These calculated values have been blurred a little, so none is exact.

According to approximate HSE06, the complex binding energy (energy released on pairing) for neutral defects for Al$_{Si}$-N$_{O}$ in sinoite (disilicon dinitride oxide) equals about 0.70 eV.
Question: For N$_{O}$-Y$_{Zr}$ in monoclinic ordered Hf$_{0.5}$Zr$_{0.5}$O$_2$ (Pc, an ordered alloy), what is the complex binding energy (energy released on pairing) for neutral defects in approximate HSE06? Answer: 1.22 eV.
The approximate HSE06 number for the complex binding energy (energy released on pairing) for neutral defects of Mg$_{Zr}$-Mg$_{Zr}$ in monoclinic zirconium oxide (P2$_1$/c) (remark: the host may rearrange around Mg_Zr–Mg_Zr(0)) is about 1.48 eV.
If approximate HSE06 is used for Lu$_{Hf}$-Mg$_{Hf}$ in monoclinic hafnium dioxide (P2$_1$/c) (remark: the host may rearrange around Lu_Hf–Mg_Hf(0)), the resulting complex binding energy (energy released on pairing) for neutral defects is about 1.37 eV.
According to approximate HSE06, the complex binding energy (energy released on pairing) for neutral defects for Cu$_{Ga}$-O$_{As}$ in gallium(III) arsenide equals about 1.89 eV.
Estimated complex binding energy (energy released on pairing) for neutral defects for Ca$_{Zr}$-Si$_{Zr}$ in monoclinic zirconium oxide (P2$_1$/c) (remark: the host may rearrange around Ca_Zr–Si_Zr(0); the host may rearrange around Ca_Zr(0)) (approximate HSE06): about 1.49 eV.
Applied to V$_{C}$-H$_{i}$ in 4H-silicon carbide, approximate HSE06 gives the complex binding energy (energy released on pairing) for neutral defects as about 3.39 eV.
If you need the complex binding energy (energy released on pairing) for neutral defects for C$_{Si}$-Co$_{i}$ in silicon, approximate HSE06 gives about 0.86 eV.
Note that the approximate HSE06 complex binding energy (energy released on pairing) for neutral defects for V$_{Ge}$-H$_{i}$ in zinc blende Si$_{0.5}$Ge$_{0.5}$ (an ordered alloy) (remark: v_Ge–H_i(0) can rearrange into a lower defect; v_Ge(0) can rearrange into a lower defect) is 2.13 eV.
Property: complex binding energy (energy released on pairing) for neutral defects; system: Te$_{Si}$-V$_{Si}$ in silicon; approximate HSE06 value: 3.02 eV.
The table lists the approximate HSE06 complex binding energy (energy released on pairing) for neutral defects for B replacing C paired with vanadium replacing Si in 4H-silicon carbide (P6$_3$mc) as about 1.29 eV.
Approximate HSE06 complex binding energy (energy released on pairing) for neutral defects for Li on Ga's site next to S on O's site in β-Ga2O3 (C2/m): about 2.8 eV.
At the approximate HSE06 level, the complex binding energy (energy released on pairing) for neutral defects for La$_{Sr}$-H$_{i}$ in antiferrodistortive strontium titanium oxide (remark: sensitive to the host's soft mode; the perfect host can distort, which the reference lacks) is about 0.04 eV.
Checked the approximate HSE06 complex binding energy (energy released on pairing) for neutral defects for Si$_{In}$-V$_{Ga}$ in CuAu-type In$_{0.5}$Ga$_{0.5}$As (an ordered alloy) (remark: Si_In–v_Ga(0) may not be converged; Si_In–v_Ga can rearrange into a lower defect; v_Ga can rearrange into a lower defect) and got 1.10 eV.
The approximate HSE06 number for the complex binding energy (energy released on pairing) for neutral defects of N$_{O}$-W$_{In}$ in c-indium sesquioxide is about 2.73 eV.
